Estimated by a model fitted to DFT

| formula | theory | remark | work of separation [J/m²] |
|---|---|---|---|
| face-centered cubic Ag(100) grown on hexagonal BaAgP(101̄0) | ML-predicted r2SCAN+rVV10 | this method failed a lab check: work of separation | 1.02 |